Values estimated by a neural network.

crystal; method; remark; electron Schottky barrier [eV]
film of Mg(0001) (P63/mmc) on Ar(110) (Fm-3m); ML-r2SCAN+rVV10 with HSE06 band edges; this method failed a lab check; 3.36
film of TiTc(110) (Pm-3m) on PdS2(001) (Pbca); ML-r2SCAN+rVV10 with HSE06 band edges; this method failed a lab check; 0.36
film of V3B2(100) (P4/mbm) on ZnSb2O6(101) (P42/mnm), fit 2; ML-r2SCAN+rVV10 with HSE06 band edges; this method failed a lab check; -0.41
P4/mbm V3B2(100) on P3121 Se(10-10); ML-r2SCAN+rVV10 with HSE06 band edges; this method failed a lab check; 1.06
P63/mmc Cr2AlC(0001) on Pnma Sb2Se3(100); ML-r2SCAN+rVV10 with HSE06 band edges; this method failed a lab check; 0.73
Pnma TiB(001) on P3221 CaIr2P2(10-10); ML-r2SCAN+rVV10 with HSE06 band edges; this method failed a lab check; 0.40
film of Zr5Al3C(10-10) (P63/mcm) on AlN(10-10) (P63mc); ML-r2SCAN+rVV10 with HSE06 band edges; this method failed a lab check; 2.50
film of Al(111) (Fm-3m) on Ca2Al2O5(010) (Ima2); ML-r2SCAN+rVV10 with HSE06 band edges; this method failed a lab check; 1.31